Provenance: each value below was estimated by a machine-learned model emulating the named method, and none was calculated or measured. Some random noise has been added.

The relaxed interfacial work of separation obtained with ML-predicted r2SCAN+rVV10 for the Ba(110)/MgSiN2(100) (β-NaFeO2 structure) interface after the addition of 4.2 atoms of Al per square nanometre (remark: this method failed its lab check) is 1.2 J/m2.
The entry for the AgMg(110)/rhombohedral MoB2-type MoB2(10-14) interface with O at a dose of 6.4e14 cm^-2 (remark: not checked against measurements) records the ML-predicted r2SCAN interfacial work of separation as 1.9 J/m².
Checked the ML-predicted r2SCAN impurity-modified work of separation for a layer of Sn(100) on a substrate of GaN(10-10) (wurtzite structure) with F at an areal density of 12.2 nm^-2 sandwiched between them (remark: not checked against measurements) and got 1.33 J/m².
When an overlayer of Sn(100) on Pd2Si(11-21) (Fe2P structure) with N at a coverage of 1 ML at the buried interface (remark: not checked against measurements) is treated with ML-predicted r2SCAN, the relaxed interfacial work of separation is about 0.37 J/m².
Modelling a layer of Pb(111) on a substrate of ZrO2(-111) (baddeleyite structure) with Al impurities at 7.5e14 cm⁻² sandwiched between them (remark: not checked against measurements) with ML-predicted r2SCAN, one finds that the relaxed interfacial work of separation is 0.80 J/m².
For Au(111) on Mo-ended rhombohedral MoB2-type MoB2(0001) with 0.71 ML of H between them (remark: this method has passed no lab check, and failed one on pairs that react), the separation energy per unit area (after relaxation, impurity kept on the side that minimizes the energy) at the ML-predicted r2SCAN+rVV10 level of theory is 2.34 J/m².
Turning to the Sn(100)/HfSi2(111) (C49 structure) interface after the addition of 7.0 atoms/nm² of O (remark: not checked against measurements), the ML-predicted r2SCAN interfacial work of separation amounts to about 0.3 J/m².
Modelling the TiN(001)-on-ζ-Fe2N-type V2C(110) interface carrying N at an areal density of 9.2 nm^-2 (remark: not checked against measurements) with ML-predicted r2SCAN, one finds that the relaxed work of adhesion is 0.8 J/m2.
For K(110) bonded to C-ended W2C(110) (ζ-Fe2N structure) with a sheet density of 1.0e15 H atoms per cm² in between (remark: this method has passed no lab check, and failed one on pairs that react), the relaxed interfacial work of separation at the ML-predicted r2SCAN+rVV10 level of theory is 1.6 J/m².
Applied to the interface between Cu(111) and B-ended ZrB2(0001) (aluminium diboride structure) containing 4.9 F atoms per square nanometre (remark: this method has passed no lab check, and failed one on pairs that react), ML-predicted r2SCAN+rVV10 gives the relaxed film-substrate work of separation as 2.2 J/m2.
The ML-predicted r2SCAN+rVV10 functional places the relaxed adhesion energy (work per area to split the interface, minimized over which surface keeps the impurity) for the Al(001)/molybdenum disilicide-type MoSi2(001) boundary decorated with a sheet density of 4.3e14 N atoms per cm² (remark: this method has passed no lab check, and failed one on pairs that react) at 2.4 J/m².
When the CoAl(110)/rhombohedral MoB2-type MoB2(10-14) boundary decorated with an amount of H equivalent to 1/3 ML (remark: this method has passed no lab check, and failed one on pairs that react) is treated with ML-predicted r2SCAN+rVV10, the separation energy per unit area (after relaxation, impurity kept on the side that minimizes the energy) is about 2.52 J/m2.
